Estimates from a network trained on simulations for real and hypothetical materials:

With ML-r²SCAN, we obtain for orthorhombic TlLiF4 (Cmmm, orthorhombic) a hole eff. mass of 3.10 m_0.
With ML-r2SCAN+rVV10, we obtain for triclinic C8H16BaN4O9S2 (P-1, triclinic) a hole eff. mass of 11.1 m_0.
With ML-r²SCAN, we obtain for orthorhombic NaInF4 (Pbcn, orthorhombic) a hole eff. mass of 13.8 m_0.
With ML-r2SCAN+rVV10, we obtain for Na2HgCl4 (Fd-3m) a hole eff. mass of 2.58 m_0.
Calculations on monoclinic GaCrF6 (C2/m, monoclinic) with ML-r2SCAN+U+rVV10 yield a hole eff. mass of 11.3 m_0.
With ML-r2SCAN+rVV10, we obtain for monoclinic Cs6Rb4Gd5Sc5S20 (P21, monoclinic) a hole eff. mass of 1.85 m_0.
With ML-r2SCAN+rVV10, we obtain for Ba2Sr3CaTe6 (P21/m) a hole eff. mass of 0.68 m_0.
With ML-r²SCAN, we obtain for trigonal Ba3O2S (P-3m1, trigonal) a hole eff. mass of 1.28 m_0.